Learned estimates of DFT results for known or invented materials (not first-principles results).

orthorhombic Sc8Co3Rh3C2 (#62)
functional: ML-DFT-r2SCAN
C11: 198 GPa

Ag2GaAlS4 (I-4)
functional: ML-r²SCAN+rVV10
widest gap in the phonon density of states: 54 cm⁻¹

AgTiWO6 (C2/c)
functional: ML-r²SCAN shifted to the HSE06 gap
direct absorption onset at α = 10 μm⁻¹: 1.98 eV

orthorhombic YAl4FeNi2Rh (#47)
functional: ML-DFT-r2SCAN
volume-specific absorption cross-section σ_abs/V of a small sphere in H₂O (400–700 nm): 18.6 μm²/μm³